Estimates for ideal, clean interfaces

crystal & theory & interfacial work of separation [J m-2] \\
\hline
tetragonal TaRu(110)/orthorhombic Ir2Si(001) & ML-predicted r²SCAN+rVV10 & 4.91 \\